Formula  Symmetry  Method  Shear modulus [GPa]
CsNa(NH2)2  P3221  ML-r2SCAN+rVV10  9
CuAs2  Cmmm  ML-DFT (r2SCAN)  31